ML estimates for known or invented materials:

According to ML-HSE06, monoclinic Er2MoO6 (C2/c) (remark: 4f levels left out) has an estimated band gap of 3.31 eV.